A fitted model's guesses for possibly hypothetical materials:

At the ML-r2SCAN+rVV10 shifted to the HSE06 gap level, C10H14O3P2 [P2_1] shows a direct absorption onset at α = 1 μm⁻¹ of 5.22 eV.
At the ML-r2SCAN shifted to the HSE06 gap level, Ca2Al7Tl3Ag6O20 [P6_3/mmc] shows a direct absorption onset at α = 1 μm⁻¹ of 2.94 eV.
At the ML-r2SCAN+U shifted to the HSE06 gap level, Ba5Cr5O14 [C2/m] shows a direct absorption onset at α = 1 μm⁻¹ of 2.19 eV.
At the ML-r2SCAN shifted to the HSE06 gap level, BaSnN2 [P2_12_12_1] shows a direct absorption onset at α = 1 μm⁻¹ of 2.52 eV.
At the ML-r2SCAN+rVV10 shifted to the HSE06 gap level, AlHTe [Pnnm] shows a direct absorption onset at α = 1 μm⁻¹ of 3.32 eV.
At the ML-r2SCAN+U shifted to the HSE06 gap level, CsCoRhF6 [Imma] shows a direct absorption onset at α = 1 μm⁻¹ of 3.30 eV.
According to ML-r2SCAN shifted to the HSE06 gap, ordered CdSi0.6Ge0.4O3 [C2/m] has a direct absorption onset at α = 1 μm⁻¹ of 4.36 eV.
According to ML-r2SCAN+rVV10 shifted to the HSE06 gap, FrCuCl3 [I4/mmm] has a direct absorption onset at α = 1 μm⁻¹ of 1.74 eV.
According to ML-r2SCAN shifted to the HSE06 gap, Na2Li2IrO4 [C2/m] has a direct absorption onset at α = 1 μm⁻¹ of 1.49 eV.
At the ML-r2SCAN+rVV10 shifted to the HSE06 gap level, Ba2Nb2TeO10 [Pbca] shows a direct absorption onset at α = 1 μm⁻¹ of 5.07 eV.
At the ML-r2SCAN shifted to the HSE06 gap level, C19H16ClNO3 [P2_1] shows a direct absorption onset at α = 1 μm⁻¹ of 3.97 eV.
According to ML-r2SCAN shifted to the HSE06 gap, Ac4Be3O9 [P2_12_12_1] has a direct absorption onset at α = 1 μm⁻¹ of 5.69 eV.
According to ML-r2SCAN shifted to the HSE06 gap, Sr2CrIn2B4Ru3S18 [P3] has a direct absorption onset at α = 1 μm⁻¹ of 1.44 eV.
At the ML-r2SCAN+rVV10 shifted to the HSE06 gap level, Nb4AtS3Br4Cl4 [P2_1/c] shows a direct absorption onset at α = 1 μm⁻¹ of 1.60 eV.
At the ML-r2SCAN+rVV10 shifted to the HSE06 gap level, ordered Cs0.5Li0.5PbCl3 [P1] shows a direct absorption onset at α = 1 μm⁻¹ of 3.89 eV.
According to ML-r2SCAN shifted to the HSE06 gap, Sm3Cu3Sb4 [I-43d] has a direct absorption onset at α = 1 μm⁻¹ of 0.86 eV.